Estimates for ideal, clean interfaces

ML-predicted r2SCAN+rVV10 predicts that Pm-3m MgAu(110) on Pa-3 CuS2(110) has a work of separation of 1.4 J/m². ML-predicted r2SCAN+rVV10 gives La(001) deposited on AlF3(10−10) (rhombohedral trifluoride structure) (remark: this method failed a lab check: a work of adhesion's change between two substrates) a work of separation of 1.4 J/m². ML-predicted r2SCAN+rVV10 predicts that Cmcm Pd3S(001) on P-3m1 Sb2Te(0001) has a work of separation of 1.6 J/m². ML-predicted r2SCAN+rVV10 predicts that CoGa(110) deposited on Ag2BaSnS4(100) (remark: this method failed a lab check: work of separation) has a work of separation of 1.2 J/m². ML-predicted r2SCAN+rVV10 predicts that Ti5Si3(10-10) deposited on CuInTe2(110) (remark: this method failed a lab check: work of separation) has a work of separation of 2.1 J/m². ML-predicted r2SCAN+rVV10 gives NbRh3(100) deposited on CaP(10-10) (remark: this method failed a lab check: work of separation) a work of separation of 3.1 J/m². ML-predicted r2SCAN+rVV10 predicts that P63/mmc PtSn(10-10) on Pm-3m SrMnO3(100) (remark: this method failed a lab check: work of separation) has a work of separation of 1.8 J/m². ML-predicted r2SCAN+rVV10 predicts that hexagonal MoTe2(0001) deposited on TiS3(10-1) has a work of separation of 0.3 J/m². ML-predicted r2SCAN+rVV10 gives BaZnO2(01-12) deposited on SrZnF4(001) a work of separation of 1 J/m². ML-predicted r2SCAN+rVV10 gives R-3m Pt3Te4(0001) on I4/mmm WSi2(110) a work of separation of 1.3 J/m². ML-predicted r2SCAN+rVV10 predicts that IrSi(011) deposited on SiS2(010) (remark: this method failed a lab check: work of separation) has a work of separation of 0.3 J/m². ML-predicted r2SCAN+rVV10 gives CuAl(11-2) deposited on RbI(100) (remark: this method failed a lab check: work of separation) a work of separation of 0.4 J/m².